compound & theory & γ$_{int}$ [J/m2] \\
\hline
TiIr on Si(001) & ML-r²SCAN & 0.55 \\